Machine-learning estimates, not calculations

{"compound": "film of MoO2 (10-1) (P21/c) on LaInO3 (110) (Pnma)", "method": "ML-r2SCAN+rVV10", "remark": "this method failed a lab check: work of separation", "interface separation energy [J m-2]": 1.3}